- SnBi2K2S4 (P-1), missing Bi atom (VBi), at the chemical potential limit most favorable to the defect: ML-r2SCAN+rVV10 with HSE06 band edges (remark: further charges may be stable) ΔHf (EF = E_VBM + Eg/2) 0.78 eV
- PtFe4 (I4/m), (210) surface plane: ML-DFT-r2SCAN surface formation energy 2.33 J/m2
- Ga2HgSe3 (Pmma): ML-DFT-r2SCAN G 13.3 GPa
- In2GeS2 (P-3m1), Ge_i diffusion, ion charge: 2, path: the easiest: ML-r2SCAN on a learned potential's paths diffusion energy barrier 0.66 eV
- W5Al16Ta3Sr6 (R-3m): ML-DFT-r2SCAN bulk modulus K 90 GPa
- Al2CaO4 (Pnma), (001) surface plane, from the bulk band edges: ML-DFT-HSE06 E_vac − E_VBM 7.70 eV
- CdBiNaBr6 (P-31c): ML-DFT-HSE06 predicted band gap Eg 4.00 eV
- Ti(0001) on a TaN-ended Ta2N(−12−11) substrate: ML-r2SCAN+rVV10 (remark: this method failed a lab check) W_sep 4.68 J/m2
- TiTaP2 (P4/mnc), neutral Ta vacancy, Ta-rich: ML-DFT-r2SCAN formation energy E_f 1.89 eV
- junction between β-Ga2O3 and β-(Al0.75Ga0.25)2O3, pseudomorphic on β-In0.25Ga1.75O3(001): an ML model of a dielectric-dependent hybrid+SOC (remark: this method failed a lab check) CBO (β-Al1.5Ga0.5O3 − β-Ga2O3) 1.21 eV
- amorphous As44Sc30La26 oxide: an ML model of a learned potential volumetric mass density 4.62 g/cm^3
- Zr7Cd7SiO23 (R3): ML-DFT-r2SCAN mh 5.3 mₑ